Q: What does ML-DFT (r2SCAN) give for the (1 1 0) orthorhombic Na4Al2Cu6Au3 surface (#38)?
A: The work function is 3.14 eV.